Values estimated by a neural network (not first-principles results):

Compound	Symmetry	Theory	Atomization energy per atom with SOC [eV per atom]
Mg2Cu5Si2Te2S8	Pbam	ML-DFT (r2SCAN)	3.8
Hf6SiAg2C3	No. 194	ML-DFT (r2SCAN)	6.5
Ba2Ag4Zn3Ti	No. 115	ML-DFT (r2SCAN)	2.6
ZnCoMoPt2	No. 44	ML-DFT (r2SCAN)	4.6
ordered Mg0.5Cd0.5Te0.25S0.75	No. 5	ML-r²SCAN+rVV10	3.3
MgNiAl2	No. 11	ML-DFT (r2SCAN)	3.7
Ta2Al9Cu	No. 123	ML-DFT (r2SCAN)	4.5
Ca2Rh5GeB2	No. 127	ML-DFT (r2SCAN)	5.3